# Estimates from a network trained on simulations for materials that may not exist

[ML-r2SCAN shifted to the HSE06 gap] Ra3SrTa2O9 (P-3m1): predicted absorption onset relative to the band gap = 0.22 eV
[ML-r2SCAN shifted to the HSE06 gap] Li5PSe4F2 (#15): predicted absorption onset relative to the band gap = 0.54 eV
[ML-r2SCAN shifted to the HSE06 gap] ReAg4SnF12 (P42/mnm): predicted absorption onset relative to the band gap = 0.77 eV
[ML-r2SCAN+rVV10 shifted to the HSE06 gap] InYSr2Se4 (#15): predicted absorption onset relative to the band gap = 1.03 eV
[ML-r2SCAN+rVV10 shifted to the HSE06 gap] TiRb2Sb2S6 (#12): predicted absorption onset relative to the band gap = 0.06 eV
[ML-r2SCAN+rVV10 shifted to the HSE06 gap] LiCs5CI3Cl2 (#63): predicted absorption onset relative to the band gap = 0.26 eV
[ML-r2SCAN shifted to the HSE06 gap] MnGaSbO6 (#102): predicted absorption onset relative to the band gap = 0.63 eV
[ML-r2SCAN shifted to the HSE06 gap] Ti2Al5AgO12 (#55): predicted absorption onset relative to the band gap = 0.15 eV
[ML-r2SCAN shifted to the HSE06 gap] Ga6Nb2Ge2S15 (#14): predicted absorption onset relative to the band gap = 0.12 eV
[ML-r2SCAN shifted to the HSE06 gap] Mn2PaMo2O10 (P-1): predicted absorption onset relative to the band gap = 0.07 eV
[ML-r2SCAN shifted to the HSE06 gap] MgZnSi2P4 (#82): predicted absorption onset relative to the band gap = 0.77 eV
[ML-r2SCAN+rVV10 shifted to the HSE06 gap] K8Cs2Sb2As9 (#69): predicted absorption onset relative to the band gap = 0.20 eV
[ML-r2SCAN+U shifted to the HSE06 gap] Ag2CuPO4 (P4/nmm): predicted absorption onset relative to the band gap = 0.78 eV
[ML-r2SCAN shifted to the HSE06 gap] AlTl4F7 (#15): predicted absorption onset relative to the band gap = 0.14 eV
[ML-r2SCAN+U shifted to the HSE06 gap] PbCr2V2Mn2ThO12 (#146): predicted absorption onset relative to the band gap = 0.09 eV
[ML-r2SCAN+rVV10 shifted to the HSE06 gap] Mn3CuGe3RuI15 (#62): predicted absorption onset relative to the band gap = 0.28 eV